Estimates from a network trained on simulations for materials that may not exist (not calculations).

At the ML-r²SCAN+rVV10 level, Ti8Mn4SiSb5Te8 in Imm2 shows a universal anisotropy index of 0.239.
According to ML-r²SCAN, BaSrCoPd3 in Fmmm, No. 69 has a universal anisotropy index of 0.88.
According to ML-r²SCAN, Mn5Cu3Si3Pt in P4/mmm, No. 123 has a universal anisotropy index of 1.33.
According to ML-r²SCAN, MgAl2In in Fm-3m, No. 225 has a universal anisotropy index of 0.51.
At the ML-r²SCAN+rVV10 level, C15H13KCl2OTe2 in P-1 shows a universal anisotropy index of 3.2.
According to ML-r²SCAN, BaAgZnGe2 in Imm2, No. 44 has a universal anisotropy index of 0.256.
At the ML-r²SCAN level, Gd6NbZn3In2 in P-3m1, No. 164 shows a universal anisotropy index of 1.17.
At the ML-r²SCAN level, MnFe3H2 in Cmmm, No. 65 shows a universal anisotropy index of 1.06.
According to ML-r²SCAN+U, Y2AgNiO5 in P3, No. 143 has a universal anisotropy index of 0.69.
According to ML-r²SCAN, Ce4BiP3Ru4CN3 in Pm, No. 6 has a universal anisotropy index of 0.47.
According to ML-r²SCAN, Mo3Ni2Ir2 in Cmmm has a universal anisotropy index of 0.50.
At the ML-r²SCAN level, Gd3Co3Si3Ge2 in P-62m shows a universal anisotropy index of 0.217.
According to ML-r²SCAN, NbMn4Ga3 in R-3m, No. 166 has a universal anisotropy index of 2.9.
According to ML-r²SCAN, La2VF9 in P4/mmm, No. 123 has a universal anisotropy index of 7.4.
At the ML-r²SCAN level, HfTa2AlC2 in P63/mmc shows a universal anisotropy index of 0.063.
According to ML-r²SCAN, BaCa3RuO6 in C2, No. 5 has a universal anisotropy index of 0.277.
According to ML-r²SCAN, Ti8N4Bi in C2/m, No. 12 has a universal anisotropy index of 0.76.
At the ML-r²SCAN level, Sr3GaIn in Cmcm, No. 63 shows a universal anisotropy index of 0.77.
At the ML-r²SCAN level, Mo4Ir5In in P4/mmm, No. 123 shows a universal anisotropy index of 0.46.
According to ML-r²SCAN, Hf2Ru5Al9 in I4/mmm has a universal anisotropy index of 0.181.
According to ML-r²SCAN, Mg9NbSn2 in P4/mmm, No. 123 has a universal anisotropy index of 0.50.
At the ML-r²SCAN level, ScMg3Cu8 in P3m1 shows a universal anisotropy index of 0.193.
According to ML-r²SCAN, Sc3Se4 in Cmmm, No. 65 has a universal anisotropy index of 0.34.
At the ML-r²SCAN level, Zr4Ru3Ir in I4/mmm shows a universal anisotropy index of 0.204.
According to ML-r²SCAN, La3PtAu2 in Immm, No. 71 has a universal anisotropy index of 0.86.
According to ML-r²SCAN, CsNa2Pr4Sb3O15 in P-1, No. 2 has a universal anisotropy index of 0.82.
At the ML-r²SCAN level, Ba2Si9Be36C in Cm, No. 8 shows a universal anisotropy index of 0.075.
According to ML-r²SCAN+U, SrMn4O8 in Pc, No. 7 has a universal anisotropy index of 1.77.
At the ML-r²SCAN level, HfTcIr2 in P4/mmm, No. 123 shows a universal anisotropy index of 0.68.
At the ML-r²SCAN level, FeRh2O4 in C2/m, No. 12 shows a universal anisotropy index of 1.00.
According to ML-r²SCAN, Ti4AlGa8Au in Pnma, No. 62 has a universal anisotropy index of 0.106.
At the ML-r²SCAN level, Pt3Bi2Se2 in Pm, No. 6 shows a universal anisotropy index of 2.23.